Estimated by a model fitted to DFT

- cubic TlCl(110)/cubic KMgH3(110) interface: ML-estimated r²SCAN+rVV10 ideal work of separation 0.7 J/m^2
- P4/nmm BiOF(001) on P63/mmc SrCuAs(10-10): ML-estimated r²SCAN+rVV10 ideal work of separation 0.58 J/m^2
- orthorhombic CaSnO3(010)/cubic CoAl2O4(100) interface: ML-estimated r²SCAN+rVV10 ideal work of separation 2.83 J/m^2
- hexagonal Sc5Ge3(10-10)/hexagonal Re(0001) interface: ML-estimated r²SCAN+rVV10 ideal work of separation 3.88 J/m^2
- P-3m1 TiSe2(0001) on Fm-3m Li2S(111): ML-estimated r²SCAN+rVV10 (remark: this method failed a lab check: work of separation) ideal work of separation 0.36 J/m^2
- hexagonal WC(10-11)/orthorhombic Sr2Sn(001) interface: ML-estimated r²SCAN+rVV10 (remark: this method failed a lab check: work of separation) ideal work of separation 1.8 J/m^2
- monoclinic TiO(201)/rhombohedral Bi(0001) interface: ML-estimated r²SCAN+rVV10 ideal work of separation 1.4 J/m^2
- Cmc21 Ge2ON2(100) on P63/mmc K3P(0001): ML-estimated r²SCAN+rVV10 ideal work of separation 2.02 J/m^2
- cubic LaH2(111)/trigonal AgScSe2(10-10) interface: ML-estimated r²SCAN+rVV10 (remark: this method failed a lab check: work of separation) ideal work of separation 1.67 J/m^2
- cubic CsPbBr3(110)/orthorhombic Sr2Nb2O7(010) interface: ML-estimated r²SCAN+rVV10 ideal work of separation 0.42 J/m^2
- tetragonal LaOCl(001)/cubic CdS(110) interface: ML-estimated r²SCAN+rVV10 ideal work of separation 0.4 J/m^2
- C2/m TaSb2(001) on Pm-3m SrMg(110): ML-estimated r²SCAN+rVV10 ideal work of separation 1.99 J/m^2